Learned estimates of DFT results for real and hypothetical materials (not first-principles results)

[ML-r2SCAN] P-doped Cu at 900 K: grain boundary segregation free energy = -0.8 eV
[ML-r2SCAN] Ge in Ni at 850 K: grain boundary segregation free energy = -0.4 eV
[ML-r2SCAN] Sn-doped Ag at 850 K: grain boundary segregation free energy = -0.1 eV
[ML-r2SCAN] Be in Pd at 600 K: grain boundary segregation free energy = -0.5 eV